Rough figures, taken from calculations and perturbed at random

compound, space group, system, theory, remark, result
monoclinic ZrO2, -, Mg on Zr's site, approximate HSE06, the host may rearrange around Mg_Zr(+1), location of ε(+1/0) above the valence band edge 0.63 eV
monoclinic HfO2, -, Zr_Hf substitution next to a hafnium vacancy, approximate HSE06, the host may rearrange around Zr_Hf–v_Hf(0); the host may rearrange around Zr_Hf–v_Hf(-1), thermodynamic charge transition level (0/-1) from the valence band 1.72 eV
diamond cubic Si, Fd-3m, one Ge atom in place of a host Si atom directly beside substitutional Te on the Si site, approximate HSE06, -, binding energy evaluated at the valence band's top -0.16 eV
3C-SiC, -, N on C's site next to interstitial H, approximate HSE06, -, binding energy for all-neutral constituents 1.35 eV
wurtzite AlN, P63mc, first-neighbour pair formed by a single Si atom replacing Al and the Ca-on-Al substitution, approximate HSE06, -, defect-pair binding energy for Ca_Al(+1) + Si_Al(+1) → Ca_Al–Si_Al(+2) -0.04 eV